These calculated values have been blurred a little, so none is exact.

We consider NaTl-type LiGa(100) on top of cubic SiC₂N₄(100) (remark: this method failed a lab check: work of separation), for which the approximate r2SCAN+rVV10 work of interfacial separation is about 0.9 J/m2.
With approximate r2SCAN+rVV10, the work of interfacial separation for orthorhombic zinc silicon nitride (010) on top of pyrochlore calcium pyrotantalate (100) is about 1.5 J/m2.
For silver(111) on a cuprite-type cuprous oxide (111) substrate (remark: this method failed a lab check: a work of adhesion's change between two substrates), the approximate r2SCAN+rVV10 work of separation (WoS) is 1.61 J/m2.
In the approximate r2SCAN+rVV10 description of gold(111) on a cubic perovskite-type strontium molybdate(IV) (110) substrate, the work of separation (WoS) is 1.8 J/m2.
We report the approximate r2SCAN+rVV10 work of interfacial separation for Pnma NiSi(001) on P4/mmm FePt(001) as about 3.57 J/m2.
Method: approximate r2SCAN+rVV10; property: work of interfacial separation; structure: bcc niobium(110) on top of rhombohedral GST124(0001) (remark: this method failed a lab check: work of separation); value: about 2.1 J/m2.
The short answer is that the approximate r2SCAN+rVV10 work of interfacial separation for rhombohedral molybdenum disulfide (0001) on top of hexagonal aluminum nitride (0001)A is 0.41 J/m2.
Estimated work of interfacial separation for cubic cobalt disilicide (110) on top of tetragonal HgCdTe₂(112) [zincblende (110)] (remark: this method failed a lab check: work of separation) (approximate r2SCAN+rVV10): about 1.13 J/m2.
Note on tetragonal zirconia(100) on top of monoclinic ScAl₃N₄(010) [wurtzite (11-20)]: work of interfacial separation with approximate r2SCAN+rVV10 is 2.08 J/m2.
For hexagonal niobium gallium carbide (101̄0) on top of tetragonal InGaSb₂(100) [zincblende (110)] (remark: this method failed a lab check: work of separation), approximate r2SCAN+rVV10 gives the work of interfacial separation as about 1.03 J/m2.
Approximate r2SCAN+rVV10 puts the work of interfacial separation for tetragonal BaZrN₂(001) on top of trigonal platinum disulfide (0001) at 0.65 J/m2.
According to approximate r2SCAN+rVV10, the work of interfacial separation for tetragonal titanium trialuminide (112) on top of tetragonal titanium aluminide (101) equals 3.3 J/m2.
